Approximate values from a learned model for possibly hypothetical materials

CuZnSeS in R3m, rhombohedral / ML-r²SCAN / highest plasma frequency ωp in any direction: 3.8 eV
Y3Rh2Ag in P4/mmm, tetragonal / ML-r²SCAN / highest plasma frequency ωp in any direction: 5.0 eV
La3Zr16Al6Zn4Ga in Cmm2, orthorhombic / ML-r²SCAN / highest plasma frequency ωp in any direction: 3.0 eV
La6Au5Sn in Immm / ML-r²SCAN / highest plasma frequency ωp in any direction: 3.4 eV
ScFeAs in P4/nmm, tetragonal / ML-r²SCAN / highest plasma frequency ωp in any direction: 2.3 eV
Sc5Pt2 in Ibam, orthorhombic / ML-r²SCAN / highest plasma frequency ωp in any direction: 2.2 eV
Ba6Mg2In7BiAu9 in Cm / ML-r²SCAN+rVV10 / highest plasma frequency ωp in any direction: 3.4 eV
SrRhAl in Pnma / ML-r²SCAN / highest plasma frequency ωp in any direction: 4.5 eV
Pt8Fe5B4 in Cmmm / ML-r²SCAN / highest plasma frequency ωp in any direction: 3.9 eV
LaTiAlInAu in I-4m2, tetragonal / ML-r²SCAN / highest plasma frequency ωp in any direction: 2.4 eV
La2Ir3MgGe4 in P-4m2, tetragonal / ML-r²SCAN / highest plasma frequency ωp in any direction: 4.5 eV
Hf3Ti3AlGa in Cm, monoclinic / ML-r²SCAN / highest plasma frequency ωp in any direction: 2.7 eV
La3In7Pt7Rh7 in I212121 / ML-r²SCAN / highest plasma frequency ωp in any direction: 3.2 eV
CaScCu2 in P4/mmm, tetragonal / ML-r²SCAN / highest plasma frequency ωp in any direction: 5.4 eV
TmAl5Zn2NiPt in Cmcm, orthorhombic / ML-r²SCAN / highest plasma frequency ωp in any direction: 5.2 eV
Ta2NbW in Pmma / ML-r²SCAN / highest plasma frequency ωp in any direction: 7.9 eV
Ca2AgGa3 in P6_3/mmc, hexagonal / ML-r²SCAN / highest plasma frequency ωp in any direction: 3.6 eV
PtIn3Ga in C2/m, monoclinic / ML-r²SCAN / highest plasma frequency ωp in any direction: 6.3 eV
DyV3SbPdPt in Pnma / ML-r²SCAN / highest plasma frequency ωp in any direction: 2.2 eV
Cu2Se3O in Pm / ML-r²SCAN / highest plasma frequency ωp in any direction: 4.5 eV
Zn2SnIr7N5 in P63/mmc / ML-r²SCAN+rVV10 / highest plasma frequency ωp in any direction: 4.2 eV
CaScIr in P4/nmm, tetragonal / ML-r²SCAN / highest plasma frequency ωp in any direction: 2.5 eV
Sc4Rh2PdAg in R-3m, rhombohedral / ML-r²SCAN / highest plasma frequency ωp in any direction: 5.1 eV
Y2CrN3 in Immm, orthorhombic / ML-r²SCAN / highest plasma frequency ωp in any direction: 3.4 eV